{"formula": "cubic Hf3AsN", "sg": "Pm-3m, cubic", "case": "(110) surface", "xc": "ML-r2SCAN meta-GGA", "work function [eV]": 3.25}
{"formula": "Sb8Te", "sg": "P-3m1", "case": "(0001) surface", "xc": "ML-r2SCAN+rVV10", "work function [eV]": 4.34}
{"formula": "hexagonal Y2FeGa3", "sg": "P63/mmc, hexagonal", "case": "(10-14) surface", "xc": "ML-r2SCAN meta-GGA", "work function [eV]": 3.51}
{"formula": "monoclinic K6Hf3H8", "sg": "C2/m, monoclinic", "case": "(13-1) surface", "xc": "ML-r2SCAN meta-GGA", "work function [eV]": 2.12}
{"formula": "VPd9Sn2", "sg": "P4/mmm", "case": "(103) surface", "xc": "ML-r2SCAN meta-GGA", "work function [eV]": 4.61}
{"formula": "tetragonal Hf2Mn3Sn20Ru5", "sg": "I422, tetragonal", "case": "(112) surface", "xc": "ML-r2SCAN meta-GGA", "work function [eV]": 4.30}
{"formula": "Pt3NiGe5", "sg": "Imm2", "case": "(152) surface", "xc": "ML-r2SCAN meta-GGA", "work function [eV]": 4.74}
{"formula": "rhombohedral Sc4MgHf2", "sg": "R-3m, rhombohedral", "case": "(10-17) surface", "xc": "ML-r2SCAN meta-GGA", "work function [eV]": 3.57}
{"formula": "hexagonal KNi5", "sg": "P6/mmm, hexagonal", "case": "(20-21) surface", "xc": "ML-r2SCAN meta-GGA", "work function [eV]": 3.20}
{"formula": "tetragonal Fe2Co2NiRh2Au", "sg": "P42/mmc, tetragonal", "case": "(102) surface", "xc": "ML-r2SCAN meta-GGA", "work function [eV]": 4.66}
{"formula": "hexagonal EuAl3", "sg": "P63/mmc, hexagonal", "case": "(11-24) surface", "xc": "ML-r2SCAN meta-GGA", "work function [eV]": 3.56}
{"formula": "Sc3ZnFe4Co3Ni", "sg": "P63mc", "case": "(0001) surface", "xc": "ML-r2SCAN meta-GGA", "work function [eV]": 3.73}